Estimates for ideal, clean interfaces

surrogate r²SCAN+rVV10 gives a tetragonal MoO2(101)/InGaN2(010) [wurtzite (10-10)] stack (remark: this method failed a lab check: work of separation) an interfacial work of separation of 1.42 J/m^2.
surrogate r²SCAN+rVV10 gives a Pd7Se4(110)/GdNbO4(110) stack (remark: this method failed a lab check: work of separation) an interfacial work of separation of 1.06 J/m^2.
surrogate r²SCAN+rVV10 gives a Ti3SiC2(0001)/cubic TaN(100) stack an interfacial work of separation of 3.56 J/m^2.
surrogate r²SCAN+rVV10 predicts that a TiTe2(0001)/MoSi2(110) stack has an interfacial work of separation of 1.02 J/m^2.
surrogate r²SCAN+rVV10 predicts that a PdCu3(110)/TiAl3(112) stack has an interfacial work of separation of 3.72 J/m^2.
surrogate r²SCAN+rVV10 gives an YAg(110)/hexagonal GaN(11-20) stack (remark: this method failed a lab check: work of separation) an interfacial work of separation of 2.12 J/m^2.
surrogate r²SCAN+rVV10 gives Fm-3m TiN(100) on R-3m CdCN2(11-20) (remark: this method failed a lab check: work of separation) an interfacial work of separation of 0.93 J/m^2.
surrogate r²SCAN+rVV10 predicts that a Pt3Ge(101)/SrMg2Sb2(0001) stack (remark: this method failed a lab check: work of separation) has an interfacial work of separation of 1.81 J/m^2.
surrogate r²SCAN+rVV10 predicts that CuAu(101) on MoC(10−11) (tungsten carbide structure) (remark: this method has passed no lab check, and failed one on pairs that react) has an interfacial work of separation of 2.84 J/m^2.
surrogate r²SCAN+rVV10 predicts that C2/m Ni3Sn4(20-1) on I41/amd TbPO4(100) (remark: this method failed a lab check: work of separation) has an interfacial work of separation of 0.55 J/m^2.
surrogate r²SCAN+rVV10 predicts that a BaMoO3(110)/Pt2Si(101) stack has an interfacial work of separation of 1.24 J/m^2.
surrogate r²SCAN+rVV10 gives a Sc3InN(110)/V6C5(0001) stack an interfacial work of separation of 3.18 J/m^2.